Machine-learning estimates, not calculations

C2/c Cu6Sn5(001) on Pm-3m TbZn(100) by surrogate r2SCAN+rVV10 → ideal work of separation 2.76 J/m²
Cmmm Ta5B6(010) on P4/mmm MnAl(001) by surrogate r2SCAN+rVV10 → ideal work of separation 5.37 J/m²
NbPd3 (001) on a potassium (111) substrate by surrogate r2SCAN+rVV10 → ideal work of separation 1.34 J/m²
Sb2AsS2 (20-1) on an antimony trisulfide (100) substrate by surrogate r2SCAN+rVV10 → ideal work of separation 0.33 J/m²
barium cerate (010) on a platinum diarsenide (100) substrate by surrogate r2SCAN+rVV10 → ideal work of separation 1.14 J/m²
tantalum dioxide (100) on a rhodium monotelluride (10-10) substrate by surrogate r2SCAN+rVV10 → ideal work of separation 0.29 J/m²
vanadium nitride (100) on a Ta2Se3 (10-1) substrate by surrogate r2SCAN+rVV10 → ideal work of separation 0.79 J/m²
film of lanthanum (111) on Sc-ended aluminium diboride-type scandium diboride (11−21) by surrogate r2SCAN+rVV10 (remark: this method has passed no lab check, and failed one on pairs that react) → ideal work of separation 2.02 J/m²
Pnma NdScO3(001) on R3m BaTiO3(11-20) by surrogate r2SCAN+rVV10 → ideal work of separation 2.85 J/m²
strontium (10-10) on a cubic tantalum nitride (100) substrate by surrogate r2SCAN+rVV10 → ideal work of separation 1.08 J/m²
ditantalum nitride (0001) on a HoTl (111) substrate by surrogate r2SCAN+rVV10 → ideal work of separation 3.41 J/m²
vanadium (110) on a potassium magnesium fluoride (100) substrate by surrogate r2SCAN+rVV10 (remark: this method failed a lab check: work of separation) → ideal work of separation 0.63 J/m²
I4/mcm W5Si3(110) on F-43m GaSb(110) by surrogate r2SCAN+rVV10 (remark: this method failed a lab check: work of separation) → ideal work of separation 2.27 J/m²
Fd-3m MgSc2S4(100) on I4/mcm Ba3SiO5(001) by surrogate r2SCAN+rVV10 → ideal work of separation 1.45 J/m²
barium hexafluorosilicate (11-20) on a cesium hexachloroplatinate (111) substrate by surrogate r2SCAN+rVV10 → ideal work of separation 0.26 J/m²
Pbcn V2C(010) on Im-3m V(110) by surrogate r2SCAN+rVV10 → ideal work of separation 5.24 J/m²
Ru2Si (010) on an YPt2 (110) substrate by surrogate r2SCAN+rVV10 → ideal work of separation 3.88 J/m²
Ba3SnO (100) on a tricalcium tungstate (010) substrate by surrogate r2SCAN+rVV10 (remark: this method failed a lab check: work of separation) → ideal work of separation 1.23 J/m²
TbZn (111) on an aluminum (111) substrate by surrogate r2SCAN+rVV10 → ideal work of separation 2.33 J/m²
PtAl (100) on a CZTS (100) substrate by surrogate r2SCAN+rVV10 (remark: this method failed a lab check: work of separation) → ideal work of separation 1.38 J/m²
Mo2GaC (0001) on a platinum silicide (101) substrate by surrogate r2SCAN+rVV10 → ideal work of separation 4.32 J/m²
YbPd (110) on a trigonal silica (01-11) substrate by surrogate r2SCAN+rVV10 (remark: this method failed a lab check: work of separation) → ideal work of separation 2.24 J/m²
lanthanum bismuthide (100) on a hafnium nitride (100) substrate by surrogate r2SCAN+rVV10 → ideal work of separation 1.36 J/m²
Pnnm RuSb2(110) on R-3c LaAlO3(11-20) by surrogate r2SCAN+rVV10 → ideal work of separation 0.67 J/m²